Properties predicted by machine learning for materials that may not exist (not first-principles results)

| Crystal | Space group | Case | Theory | Remark | Result |
|---|---|---|---|---|---|
| NdBCTe | Cmce | (001) face | an ML model of the study of adsorption in HSE06 (starting from r2SCAN's structures) | - | O adsorption energy (HSE06) 1.5 eV |
| VFe–CdS(10-10) interface | - | - | ML-r2SCAN with HSE06 band edges | this method failed a lab check | Schottky barrier height for electrons 0.1 eV |
| PdSi3P2 | P1 | Si vacancy | ML-r2SCAN with HSE06 band edges | further charges may be stable | (0/−1) acceptor level above the valence band 0.3 eV |
| ThW2Si2C | P4/mmm | (113) surface | ML-r²SCAN | - | surface energy 2.0 J/m2 |
| CuBSe2 | I-42d | substitutional N on the Se site | ML-r2SCAN with HSE06 band edges | further charges may be stable | (0/−1) acceptor level above the valence band 0.1 eV |
| SnAg2Ga2RaSe5S4 | P-1 | - | ML-r2SCAN and r2SCAN+rVV10 | - | low-frequency dielectric constant 13 |
| amorphous Al0.67Ca0.33O1.34 | - | - | ML-r2SCAN with HSE06's shift | a learned potential made the glass; this method failed a lab check | estimated Tauc gap energy ET 5.4 eV |
| Tb2Ir2Hg | C2/c | - | ML-r²SCAN | - | bulk modulus B 117 GPa |
| β-Ga2O3/β-Al1.25Ga0.75O3 heterostructure, (010) orientation, at the in-plane lattice constant of β-Al0.75In0.5Ga0.75O3 | - | - | an ML model of a dielectric-dependent hybrid + spin-orbit coupling | this method failed a lab check | conduction-band offset (β-Al1.25Ga0.75O3 minus β-Ga2O3) 1.2 eV |
| Pmc21 ScAlN2(100) [wurtzite (11-20)] on R-3m SrSn2As2(0001) | - | - | ML-r2SCAN+rVV10 | this method failed a lab check | work of separation per unit area 0.7 J/m2 |
| amorphous SiO2/HfO2 with an oxide layer of 75% Ge and 25% Eu | - | - | ML-r²SCAN | a learned potential made the glass; this method failed a lab check; the HfO2 is largely crystalline | Vth shift -0.18 V |
| CuZn(110) coating on KCl(001) (rock salt type) | - | - | ML-r2SCAN+rVV10 with HSE06 band edges | - | Schottky barrier height for electrons 3.4 eV |